Surrogate-model predictions for materials that may not exist (not calculations)

ML-r2SCAN with HSE06 band edges run on ZnO(0001) contacted by TiRu (remark: this method failed a lab check) finished: φ_Bn = -0.70 eV
an ML model of the study of adsorption in HSE06+D4 (starting from r2SCAN's structures) run on rhombohedral La2IrI2 (space group R-3m, No. 166), (0001) face finished: E_ads(H) from HSE06+D4 = -0.44 eV
ML-r2SCAN+rVV10 run on BCN glass (atomic ratio B:C:N = 7:83:10, ρ = 3.281 g/cm³) (remark: a learned potential made the glass) finished: Young's modulus E = 718 GPa
ML-r2SCAN+rVV10 with HSE06 band edges run on 1L-phosphorene in contact with Fe(110) (remark: this method failed a lab check) finished: φ_Bn = 0.60 eV
ML-r2SCAN+rVV10 run on orthorhombic SrGaSb (space group Pnma, No. 62) finished: plasma frequency ω_p = 0.91 eV
ML-r2SCAN+rVV10 run on Sn–Zn–Ga–O glass (28.1 at.% Sn, 6 at.% Zn, 1.4 at.% Ga and 64.4 at.% O) (remark: a learned potential made the glass) finished: E_form = -1.73 eV atom⁻¹
ML-r2SCAN run on monoclinic Tl2Na2US4 (space group C2/m, No. 12) finished: m_e* = 5.2 m0
ML-r2SCAN run on VMnCo4Ge2 (space group I41/amd), (101) surface finished: E_surf = 2.38 J m⁻²